{"formula": "YAs2PPb2O11", "sg": "Pca2_1", "xc": "ML-G0W0 with spin-orbit coupling", "estimated band gap [eV]": 5.62}
{"formula": "C8F8", "sg": "I4_1/a", "xc": "ML-DD-r²SCANH", "estimated band gap [eV]": 8.05}
{"formula": "KUBr3", "sg": "P6_3cm", "xc": "ML-HSE", "estimated band gap [eV]": 1.26}
{"formula": "SrY2Se4", "sg": "Pnma", "xc": "ML-HSEsol", "estimated band gap [eV]": 2.20}
{"formula": "Gd2Cr3PO12", "sg": "P4/mmm", "xc": "ML-HSE", "estimated band gap [eV]": 0.04}
{"formula": "PbW2O6", "sg": "Fm-3m", "xc": "ML-HSE", "estimated band gap [eV]": 0.00}
{"formula": "K4Sn3GeP4", "sg": "P3m1", "xc": "ML-HSE", "estimated band gap [eV]": 1.17}
{"formula": "yttrium oxide fluoride", "sg": "P-1", "xc": "ML-HSE", "estimated band gap [eV]": 6.66}